Predictions of a model fitted to DFT (not simulated directly):

At the ML-r2SCAN+rVV10 level, the (221) facet of Zr₂BrN₂Cl (Pm3̄m) (from the bulk band edges) shows an ionization energy of 6.05 eV.
According to ML-r2SCAN+U, CaCu₃Fe₂Sb₂O₁₂ (Pn3̄) (300 K) has an isotopically pure lattice thermal conductivity of 8.6 W/(m K).
At the ML-r²SCAN level, Nb₆MnRu₅ (Cmc2₁) shows a bulk modulus of 229 GPa.
At the ML-HSE06 + SOC level, InAs/Al0.9375Ga0.0625Sb on In0.25Ga0.75Sb(001) (remark: this method failed a lab check) shows a hole barrier from the first layer into the second of -0.11 eV.
According to ML-r²SCAN, Hf₂SbPt (Pmn2₁) has a plasma frequency of 2.93 eV.
At the ML-r2SCAN+rVV10 level, Rb₂U₂GeTe₆ (C2/m) shows a mean electron effective mass of 3.7 m_e.
According to ML-HSE06, a Gd dopant on a Cd site in CdAlAsSe (R3m) (remark: further charges may be stable; 4f levels left out) has a transition level above valence band (+1/0) of 2.01 eV.
According to ML-r2SCAN with HSE06's shift, a-(Al₂O₃)₀.₈₅₂(TeO₂)₀.₁₄₈ (remark: a learned potential made the glass; this method failed a lab check) has a predicted Tauc gap of 4.79 eV.
At the ML-r2SCAN with HSE06 band edges level, a N dopant on a Se site in Zn₃GaAlSe₆ (R3) (remark: further charges may be stable) shows a transition level above valence band (0/-1) of 0.36 eV.
At the ML-r2SCAN+rVV10 on a learned potential's paths level, vacancy-mediated Gd self-diffusion in Sr₃GdInAs₄ (R3m) (ion charge: 3, path: the easiest) shows a migration barrier of 1.98 eV.
According to ML-r2SCAN+rVV10, the cubic CaF₂(110)/tetragonal SrWO₄(001) interface, coincidence cell 2 (remark: this method failed a lab check) has a work of separation of 0.69 J/m².
At the ML-r2SCAN and r2SCAN+rVV10 level, HgCdS₂ (Pna2₁) shows an electronic permittivity of 7.05.